Surrogate-model predictions

Within ML-predicted HSE, the N-Fe pair (Nᵢ–Fe_Al) in aluminium nitride (remark: shallow levels aren't counted) is found to have a (-/2-) CTL above the VBM of 4.07 eV.
Within surrogate HSE, the Na-Mn pair (Naᵢ–Mn_Ga) in gallium mononitride (remark: shallow levels aren't counted) is found to have a (+/0) CTL above the VBM of 1.14 eV.
Within ML-predicted HSE, the Cl-B pair (Clᵢ–B_C) in 4H-carborundum [P6₃mc, #186] (remark: shallow levels aren't counted) is found to have a (0/2-) CTL above the VBM of 3.12 eV.
Within surrogate HSE, the H-P pair (Hᵢ–P_Hf) in monoclinic hafnium(IV) oxide [P2₁/c, #14] (remark: shallow levels aren't counted) is found to have a (0/2-) CTL above the VBM of 4.5 eV.
Within ML-predicted HSE, the Cl-Sr pair (Clᵢ–Sr_Si) in elemental silicon (remark: shallow levels aren't counted) is found to have a (0/-) CTL above the VBM of 0.82 eV.
S on O's site next to Sr on Si's site in α-quartz SiO2 [P3221] was studied in surrogate HSE (remark: shallow levels aren't counted), where its (2+/+) CTL above the VBM equals 1.69 eV.